Surrogate-model predictions for materials that may not exist

Pt2V2Mg15O21 in C2/c, monoclinic by ML-r²SCAN+U → vt 4.55 km/s
Fe2Zn10V5Hf3 in Fmm2, orthorhombic by ML-r2SCAN meta-GGA → vt 2.73 km/s
Zn2Sr3B7 in R-3m, rhombohedral by ML-r2SCAN meta-GGA → vt 3.68 km/s
In2SrBa2 in C2/m, monoclinic by ML-r2SCAN meta-GGA → vt 1.37 km/s
GaPd2Er2 in Immm, orthorhombic by ML-r2SCAN meta-GGA → vt 1.85 km/s
In7Cu2Zr in I4/mmm, tetragonal by ML-r2SCAN meta-GGA → vt 1.88 km/s
IrThSb in P6_3mc, hexagonal by ML-r2SCAN meta-GGA → vt 1.80 km/s
SrAu2Al5 in Immm by ML-r2SCAN meta-GGA → vt 2.81 km/s
RhMn2Ti3 in P4/mmm, tetragonal by ML-r2SCAN meta-GGA → vt 3.22 km/s
Y2Ag2Ga in Cmce by ML-r2SCAN meta-GGA → vt 1.92 km/s
Ru2EuSi2 in I4/mmm, tetragonal by ML-r2SCAN meta-GGA → vt 3.10 km/s
Mn2Sr5N6 in C2/c, monoclinic by ML-r2SCAN meta-GGA → vt 2.86 km/s
ZnGaAg2Ca in I4mm, tetragonal by ML-r2SCAN meta-GGA → vt 1.56 km/s
ZnCr2C in P6_3/mmc, hexagonal by ML-r2SCAN meta-GGA → vt 4.04 km/s
Ru3Tl3HfGdO14 in P-4m2, tetragonal by ML-r2SCAN meta-GGA → vt 3.05 km/s
MgBe6BIr3Pd6 in Cc, monoclinic by ML-r2SCAN meta-GGA → vt 2.81 km/s
CuTa2Si in Amm2, orthorhombic by ML-r2SCAN meta-GGA → vt 3.01 km/s
MoTaZn2O6 in R3, rhombohedral by ML-r²SCAN+U → vt 3.20 km/s
PdLaTe in P4/nmm, tetragonal by ML-r²SCAN+rVV10 → vt 1.75 km/s
BiAu2Ba2As in P-6m2, hexagonal by ML-r2SCAN meta-GGA → vt 1.79 km/s
Pt5Rh2Co in Fmmm, orthorhombic by ML-r2SCAN meta-GGA → vt 2.40 km/s
LiAg12P4Rh in I4/mmm, tetragonal by ML-r2SCAN meta-GGA → vt 1.79 km/s
Y6UO12 in R-3 by ML-r2SCAN meta-GGA → vt 3.32 km/s
Na2KPSe4 in P-42_1c, tetragonal by ML-r²SCAN+rVV10 → vt 1.62 km/s